Neural-network predictions for materials that may not exist:

| Compound | Space group | System | Theory | Remark | Formation energy with the Fermi level at midgap [eV] |
|---|---|---|---|---|---|
| Ag$_3$PS$_4$ | Pmn2$_1$ | Mo on the Ag site, Δμ at the growth limit of lowest defect ΔH$_f$ | ML-r2SCAN with HSE06 band edges | further charges may be stable | 3.65 |
| Ca3Hf2Be3Zn10O20 | P4/mnc | Cu on Zn's site, in the growth that favours it most | ML-r2SCAN with HSE06 band edges | further charges may be stable | 0.51 |
| LuSbO$_4$ | I4$_1$/a | N on the O site, Δμ at the growth limit of lowest defect ΔH$_f$ | ML-r2SCAN with HSE06 band edges | further charges may be stable | 3.70 |
| AgIn$_5$Se$_8$ | P$\bar{4}$2m | Sr on the Ag site, Δμ at the growth limit of lowest defect ΔH$_f$ | ML-r2SCAN+rVV10 with HSE06 band edges | further charges may be stable | 0.98 |